Approximate values: calculated results with some random noise added.

Property: top of the highest hop in which the guest moves; system: migration of the Fe<sub>Y</sub>–V<sub>Y</sub> pair in YOF (R-3m, no. 166, rhombohedral, q = -3, unpaired electrons: 5); approximate hybrid DFT (HSE06) value: 2.50 eV.
Note that the approximate r²SCAN+rVV10 with HSE06 band edges hole barrier for a Mo<sub>2</sub>C(111)/SiO<sub>2</sub>(001) (I-42d) Schottky contact (remark: this method failed a lab check: a barrier's change between two metals on one substrate) is about 4.98 eV.
Estimated segregation energy (from the interior of GaAs) for substitutional Te on the As or P site at the In<sub>0.5</sub>Ga<sub>0.5</sub>P/GaAs(001) heterointerface (impurity sheet density 1.56×10¹⁴ cm⁻²) (approximate DFT (r2SCAN)): about -0.03 eV.
We consider migration of the S<sub>N</sub>–V<sub>N</sub> pair in Si<sub>3</sub>N<sub>4</sub> (P6<sub>3</sub>/m, no. 176, β-phase, q = +2), for which the approximate hybrid DFT (HSE06) migration barrier (in all three dimensions) is 5.7 eV.
Approximate hybrid DFT (HSE06) binding energy (positive if they attract) (between neutral defects) for the C<sub>S</sub>–Ta<sub>Mo</sub> center in 2H-MoS<sub>2</sub> (P6<sub>3</sub>/mmc, no. 194): -0.46 eV.
The approximate hybrid DFT (HSE06) value of the segregation energy (from the interior of Ge) for an interfacial Mg_Ge or Mg_Si defect in the Ge/Si(111) heterostructure (impurity sheet density 1.95×10¹⁴ cm⁻²) is about 0.10 eV.
The approximate PBE0 binding energy (positive if they attract) (C_O(+2) + La_Hf(-1) → C_O–La_Hf(+1)) for the C<sub>O</sub>–La<sub>Hf</sub> center in polar orthorhombic HfO<sub>2</sub> (Pca2<sub>1</sub>, no. 29) is about 0.88 eV.
For a system consisting of the Sb(0001)/1L-h-BN junction, the approximate r²SCAN+rVV10 unrelaxed work of separation is about 0.0 J/m².
Modelling the Mg<sub>Hf</sub>–Sr<sub>Hf</sub> center in HfZrO<sub>4</sub> (Pc, no. 7, alloy in an ordered configuration) (remark: the host may rearrange around Mg_Hf–Sr_Hf(-2)) with approximate hybrid DFT (HSE06), one finds that the metastable transition level below conduction band (-2/-3) is about 3.06 eV.
When the Σ11(113) boundary of iridium with O solute in interstice 1 is treated with approximate DFT (r2SCAN), the segregation energy per defect is -1.6 eV.
For a system consisting of a Σ27(552) grain boundary in Mo with S for its roomy atom and its tight atom taken out, the approximate r²SCAN (Ansatz, relaxing) segregation energy per defect is about -1.79 eV.
Turning to 1L-In2Se3-tet/1L-ZrNI, the approximate r²SCAN+rVV10 with HSE06 band edges electron barrier from the lower sheet into the upper amounts to about 0.35 eV.
Based on approximate DFT (r2SCAN), the binding energy (positive if they attract) (C_As(-1) + H_i(+1) → C_As–H_i(0)) for the C<sub>As</sub>–H<sub>i</sub> center in cubic BAs is estimated at about 1.7 eV.
Here the valence offset (film less substrate) for P4/nmm LaCuOSe(102) on P-4m2 Si3Ge(110) [diamond structure (100)] is given by approximate r²SCAN+rVV10 with HSE06 band edges as about -0.7 eV.
Using approximate hybrid DFT (HSE06), we find that the metastable transition level below conduction band (+1/0) for O on N's site next to P on Si's site in β-Si3N4 (P63/m) is 3.9 eV.
For P3121 BaZnO2(10-10) on Fm-3m NaI(110), the valence offset (film less substrate) at the approximate r²SCAN+rVV10 with HSE06 band edges level of theory is about -0.31 eV.
Property: migration barrier (within the (0 0 1) plane); system: interstitial O (O<sub>i</sub>) diffusion in InGaAs<sub>2</sub> (P-4m2, no. 115, ordered zinc-blende, q = 0); approximate hybrid DFT (HSE06) value: about 1.56 eV.
